# Machine-learning estimates

Calculations on amorphous B38La24Al21N17 oxynitride with 50% N with ML-r²SCAN+rVV10 (remark: a learned potential made the glass) yield a mass per unit volume of 4.28 g/cm³. Calculations on amorphous Zr66Ga25La9 oxide with ML-r²SCAN+rVV10 (remark: a learned potential made the glass) yield a mass per unit volume of 5.50 g/cm³. With ML-r²SCAN+rVV10, we obtain for amorphous Si79Ti21 oxynitride with 20% N (remark: a learned potential made the glass) a mass per unit volume of 2.67 g/cm³. With ML-r²SCAN+rVV10, we obtain for zinc germanium gallium tantalum oxide glass (Zn0.55Ge0.2Ga0.16Ta0.09O1.415) (remark: a learned potential made the glass) a mass per unit volume of 5.61 g/cm³. With ML-r²SCAN+rVV10, we obtain for amorphous In37Ta35Sn28 oxide (remark: a learned potential made the glass) a mass per unit volume of 7.28 g/cm³. With ML-r²SCAN+rVV10, we obtain for amorphous Ga40Na35Zn15Ba10 oxide (remark: a learned potential made the glass) a mass per unit volume of 4.47 g/cm³. With ML-r²SCAN+rVV10, we obtain for Zr-Hf-Ba-O glass (cation ratio Zr:Hf:Ba = 80:12:8) (remark: a learned potential made the glass) a mass per unit volume of 5.92 g/cm³. With ML-r²SCAN+rVV10, we obtain for amorphous Au86B14 oxide (remark: a learned potential made the glass) a mass per unit volume of 8.13 g/cm³. Calculations on tantalum lanthanum zinc oxide glass (Ta0.69La0.23Zn0.08O2.15) with ML-r²SCAN+rVV10 (remark: a learned potential made the glass) yield a mass per unit volume of 7.41 g/cm³. With ML-r²SCAN+rVV10, we obtain for amorphous Si73B27 oxynitride with 61% N (remark: a learned potential made the glass) a mass per unit volume of 2.60 g/cm³. Calculations on hafnium bismuth niobium oxide glass (Hf0.58Bi0.24Nb0.18O1.97) with ML-r²SCAN+rVV10 (remark: a learned potential made the glass) yield a mass per unit volume of 8.32 g/cm³. With ML-r²SCAN+rVV10, we obtain for aluminum zinc silicon oxide glass (Al0.54Zn0.4Si0.06O1.33) (remark: a learned potential made the glass) a mass per unit volume of 3.87 g/cm³.